Surrogate-model predictions for materials that may not exist.

When F on S's site in BaS3 [P-421m] is calculated with ML-r²SCAN+rVV10 with HSE06 band edges (remark: further charges may be stable), the ε(0/+1) − Ev is 0.39 eV.
When yttrium copper phosphide (YCuP₂) [P4/nmm] is calculated with ML-DFT (r2SCAN), the estimated band gap is 0.00 eV.
When the interface of In₀.₉₃₇₅Al₀.₀₆₂₅As₀.₉₃₇₅Sb₀.₀₆₂₅ with In₀.₀₆₂₅Al₀.₉₃₇₅As₀.₃₇₅Sb₀.₆₂₅, coherently strained to (001)-oriented In₀.₇₅Al₀.₂₅As is calculated with ML-HSE06 + SOC (remark: this method failed a lab check), the VBM of In₀.₉₃₇₅Al₀.₀₆₂₅As₀.₉₃₇₅Sb₀.₀₆₂₅ relative to In₀.₀₆₂₅Al₀.₉₃₇₅As₀.₃₇₅Sb₀.₆₂₅ is 0.03 eV.
We ran ML-DFT (r2SCAN) on Zr₃Co₇Cr₂ intermetallic [R3̄m] and found that its plasma frequency ωp is 2.10 eV.
When Ba₅Pa₂ZnBi₂O₁₄ [R3̄] is calculated with ML-hybrid DFT (HSE06), the high-frequency dielectric constant is 4.35.
When tantalum telluride (Ta₂₀Te₃) [Pc] is calculated with ML-hybrid DFT (HSE06), the estimated band gap is 0.00 eV.
When the (107) surface of Ca₃Pd₂ intermetallic [I4/mmm] is calculated with ML-r²SCAN+rVV10, the E_vac − EF is 2.85 eV.
We ran ML-DFT (r2SCAN) on Zr₆SiRh [Pm] and found that its bulk resistivity at room temperature is 143 micro-ohm cm.
We ran ML-HSE06 + SOC on the interface of ZnO with Mg₀.₁₈₇₅Cd₀.₁₂₅Zn₀.₆₈₇₅O, coherently strained to (0001)-oriented In₀.₀₆₂₅Al₀.₉₃₇₅N (remark: this method failed a lab check) and found that its CBM of Mg₀.₁₈₇₅Cd₀.₁₂₅Zn₀.₆₈₇₅O relative to ZnO is -0.10 eV.
We ran ML-HSE06 + SOC on the interface of GaAs with GaP, coherently strained to (110)-oriented GaAs (remark: this method failed a lab check) and found that its CBM of GaP relative to GaAs is 0.12 eV.
We ran ML-r²SCAN with HSE06's shift on non-crystalline Sb₂₃In₉Se₆₈ (remark: a learned potential made the glass; this method failed a lab check) and found that its estimated band gap energy by the Tauc method is 1.24 eV.
When AlSF (001) [Pbca] is calculated with ML-r²SCAN+rVV10, the IP is 7.70 eV.
We ran ML-r²SCAN+rVV10 on 1L-GaSe/Y (0001) and found that its Wad (unrelaxed) is 4.73 J/m2.
When non-crystalline 63.9Al₂O₃–16.8MgO–15.1SiO₂–4.2Sc₂O₃ (mol%) is calculated with an ML model of a learned potential, the mass density ρm is 2.90 g/cc.
When BaAg₂In₆ intermetallic [P4/mmm] is calculated with ML-DFT (r2SCAN), the plasma frequency ωp is 5.67 eV.
When C14H9LaN2O10 [P-1] is calculated with ML-r²SCAN+rVV10, the hole eff. mass is 11.4 mₑ.
When GaSb/MgS0.5Se0.0625Te0.4375 on InAs(110) is calculated with ML-HSE06 + SOC (remark: this method failed a lab check), the CBM of MgS₀.₅Se₀.₀₆₂₅Te₀.₄₃₇₅ relative to GaSb is 0.34 eV.
We ran ML-DFT (r2SCAN) on Y₃Pd(PO₄)₄ [P1] and found that its shear modulus G is 44.6 GPa.
We ran an ML model of the study of adsorption in HSE06 (starting from r²SCAN's structures) on the (001) surface of InSe (indium monoselenide) [Pnnm] and found that its adsorption energy E_ads of CO calculated with the HSE06 hybrid functional is -0.09 eV.
We ran ML-DFT (r2SCAN) on calcium magnesium antimonide (Ca₃₁Mg₁₆Sb₃₂) [Cm] and found that its bulk modulus K is 39.3 GPa.
When a neutral O vacancy defect (Vac(O)) in Rb₃NdSb₂O₆ [P3̄m1] (O-rich) is calculated with ML-DFT (r2SCAN), the formation enthalpy is 4.27 eV.
We ran ML-r²SCAN with HSE06 band edges on an O atom occupying a P lattice site (O(P)) in ZnP₂ (zinc diphosphide) [P2₁/c] (remark: further charges may be stable) and found that its ε(0/+1) − Ev is 0.39 eV.
We ran an ML model of a learned potential on non-crystalline As₃₈Ge₂₁S₄₁ and found that its mass density ρm is 3.48 g/cc.
We ran ML-r²SCAN+rVV10 on Ru(0001) on NiGe(210) (MnP structure) (remark: this method failed a lab check) and found that its interface separation energy is 3.40 J/m2.
We ran ML-r²SCAN+rVV10 on ordered LiI₀.₂₅Br₀.₂₅Cl₀.₅ [Pmn2₁] and found that its bulk modulus K is 21.5 GPa.
When Sc4Pd2NiGe [R-3m] is calculated with ML-DFT (r2SCAN), the shear modulus G is 38.9 GPa.
We ran ML-r²SCAN+rVV10 on wurtzite-type BeO (112̄0) with a Cu (111) overlayer (remark: this method failed a lab check) and found that its interface separation energy is 0.64 J/m2.
When vanadium germanide (V₃Ge) [P4/mmm] is calculated with ML-DFT (r2SCAN), the plasma frequency ωp is 3.22 eV.
When the (11-1) surface of Ca3Ge2As4 [P21/c] (from the bulk band edges) is calculated with ML-DFT (r2SCAN), the IP is 4.20 eV.
When the (051) surface of NiGa₂S₄ (nickel gallium sulfide) [Imma] (from the bulk band edges) is calculated with ML-DFT (r2SCAN), the IP is 5.76 eV.
When Ta₂NiTe₄ in bilayer form is calculated with ML-r²SCAN+rVV10 (remark: this method failed a lab check), the separation energy per unit area is 0.364 J/m2.
When ordered Cs₂Mg₀.₅Zn₀.₅O₂ [Pmmm] (at 300 K) is calculated with ML-DFT (r2SCAN), the phonon thermal conductivity of the isotopically pure crystal is 0.82 W m⁻¹ K⁻¹.